ML estimates for possibly hypothetical materials.

crystal, space group, functional, result
K2Co2PdO6, C2/m, ML-HSE06, electronic permittivity 4.8
BaGeRuO₆, P312, ML-r2SCAN, electronic permittivity 5.4
NaBrF₄, P4₂2₁2, ML-r2SCANh, electronic permittivity 2.2
SrB2O4, Cccm, ML-r2SCANh, electronic permittivity 2.8
Be₂AlGeSnN₅, C222₁, ML-r2SCAN, electronic permittivity by r2SCAN 5.2
calcium sodium aluminum fluoride (CaNaAlF₆), P-31c, ML-HSE06, electronic permittivity 1.9
CaSnB₂Te₄S, Cccm, ML-HSE06, electronic permittivity 10
magnesium tin oxide (Mg₂SnO₄), P4₁22, ML-HSE06, electronic permittivity 3.2
K₂RbTl₉SI₁₀, Cc, ML-r2SCAN and r2SCAN+rVV10, electronic permittivity 5.0
LiLuNiSn intermetallic, F-43m, ML-r2SCAN, electronic permittivity by r2SCAN 22
cubic perovskite CsSrF₃, -, ML-HSE06, electronic permittivity 2.1
C₃H₄N₈O₄, P-1, ML-r2SCAN, electronic permittivity by r2SCAN 2.8
LiCuIn2Te4, I-4, ML-r2SCAN, electronic permittivity by r2SCAN 9
PbTiPa₂O₆N₂, P-1, ML-r2SCAN, electronic permittivity by r2SCAN 6.5
thallium platinum fluoride (TlPtF₆), R-3, "ML-HSE06, on the structure from r2SCAN", electronic permittivity in HSE06 3.1
Fe₃Ge₂O₈, P2₁/c, ML-HSE06, electronic permittivity 4.2
rubidium mercury palladium chloride (Rb₂Hg₂PdCl₈), C2/m, ML-r2SCAN and r2SCAN+rVV10, electronic permittivity 3.3
lithium platinum rhodium oxide (LiPtRhO₄), P4₁22, ML-r2SCAN, electronic permittivity 6.3
sodium holmium fluoride (NaHoF₄), I4₁/a, ML-r2SCAN0, electronic permittivity 2.1
KTbN₂H₂, R-3m, ML-r2SCAN, electronic permittivity by r2SCAN 4.1
lanthanum indium sulfide (LaIn₃S₆), Cmcm, ML-r2SCAN, electronic permittivity 7.3
BaMgGeF₆, P3, ML-HSE06, electronic permittivity 2.4
FrBe₂(BO₃)F₂, R32, ML-r2SCAN, electronic permittivity 2.3
FeZrSbO6, P312, ML-r2SCAN+U and HSE06, electronic permittivity 4.6